Machine-learning estimates, not calculations

ML-predicted r2SCAN+rVV10 gives cubic Co2MnSi(110)/hexagonal PtSb(10-11) a work of separation per unit area of 2.7 J/m2.
ML-predicted r2SCAN+rVV10 gives rhombohedral trinickel diselenide (01-12)/zircon-type hafnium silicate (100) (remark: this method failed a lab check: work of separation) a work of separation per unit area of 0.5 J/m2.
ML-predicted r2SCAN+rVV10 gives Fm-3m Al(111) on Pmc21 ScAlN2(110) [wurtzite (10-10)] (remark: this method failed a lab check: work of separation) a work of separation per unit area of 1.8 J/m2.
ML-predicted r2SCAN+rVV10 predicts that antifluorite diiridium phosphide (100)/orthorhombic copper antimony disulfide (001) (remark: this method failed a lab check: work of separation) has a work of separation per unit area of 2.8 J/m2.
ML-predicted r2SCAN+rVV10 predicts that diamond-type carbon(001) with a thallium(0001) overlayer (remark: this method failed its lab check) has an interface separation energy of 1.1 J/m2.
ML-predicted r2SCAN+rVV10 gives tetragonal Ti4O5(001)/hexagonal hafnium(10-10) a work of separation per unit area of 2.8 J/m2.
ML-predicted r2SCAN+rVV10 predicts that hexagonal tungsten mononitride (10-10)/orthorhombic Y4C5(010) has a work of separation per unit area of 2.1 J/m2.
ML-predicted r2SCAN+rVV10 predicts that α-Th(111)/trigonal zirconium disulfide (0001) (remark: this method failed a lab check: work of separation) has a work of separation per unit area of 2.5 J/m2.
ML-predicted r2SCAN+rVV10 predicts that P63/mmc NiSb(10-10) on R-3m NaLuS2(0001) (remark: this method failed a lab check: work of separation) has a work of separation per unit area of 0.4 J/m2.
ML-predicted r2SCAN+rVV10 gives cubic ZrRu(100)/cubic SrMg(111) a work of separation per unit area of 3.3 J/m2.
ML-predicted r2SCAN+rVV10 gives Im-3m Fe(100) on Fm-3m Th(110) a work of separation per unit area of 3.5 J/m2.
ML-predicted r2SCAN+rVV10 gives R-3c Ni3C(10-14) on Im-3m Nb(110) a work of separation per unit area of 4.9 J/m2.
ML-predicted r2SCAN+rVV10 predicts that face-centered cubic rhodium(111)/antifluorite potassium telluride (111) (remark: this method failed a lab check: work of separation) has a work of separation per unit area of 1.1 J/m2.
ML-predicted r2SCAN+rVV10 gives face-centered cubic platinum(111)/tetragonal titanium trialuminide (101) a work of separation per unit area of 5.1 J/m2.
ML-predicted r2SCAN+rVV10 gives zinc oxide (11−20) with a rhenium(0001) overlayer (remark: this method failed a lab check: a work of adhesion's change between two substrates) an interface separation energy of 2 J/m2.
ML-predicted r2SCAN+rVV10 gives α-Th(100)/CuAu-I-type platinum manganese (001) a work of separation per unit area of 3.6 J/m2.